Surrogate-model predictions

Crystal  Space group  Case  Method  Remark  Result
4H-SiC  P63mc  S on C's site next to W on C's site  estimated hybrid DFT (HSE06)  shallow levels aren't counted  transition level above valence band (+1/0) 2.7 eV
zinc-blende SiGe  -  V(Ge)-S(Si) complex, an ordered alloy  surrogate hybrid DFT (HSE06)  -  binding energy (positive if they attract) (Fermi level at mid-gap) 2.39 eV